# Values estimated by a neural network for real and hypothetical materials

Within ML-r2SCAN meta-GGA, the NaV3Ir2(010) surface (space group Pmc21) is found to have a r²SCAN adsorption energy of F of -2.06 eV.
Sc(0001) on ZrSi(111) (FeB structure) was studied in ML-r2SCAN+rVV10 (remark: this method failed a lab check), where its W_sep equals 3.08 J/m2.
the AlB2-type YSi2(10-10)/Ba2ZrO4(001) contact was studied in ML-r2SCAN+rVV10 with HSE06 band edges (remark: this method failed a lab check), where its ΦBn equals 0.76 eV.
Within ML-r2SCAN meta-GGA, CsScB3Pd6 (space group P-3) is found to have an unscreened plasma frequency of 3.31 eV.